# Output of a DFT surrogate for possibly hypothetical materials

monoclinic Cl7 Sb1 Zn1 in P21 / ML-r2SCAN+rVV10 / hole mass: 7.0 m_e
hexagonal O6 Sn3 W1 in P63 / ML-DFT-HSE06 / estimated band gap: 2.80 eV